Values estimated by a neural network for real and hypothetical materials (not simulated directly)

Compound; Symmetry; Method; Interband ε2 (1.25 eV)
La2PdAs; Cmcm; ML-r2SCAN+rVV10; 10
LaAg3Au; I4mm; ML-DFT-r2SCAN; 25
Hf3GeC2; P6_3/mmc; ML-DFT-r2SCAN; 19
Sc2PtCu; P4/mmm; ML-DFT-r2SCAN; 11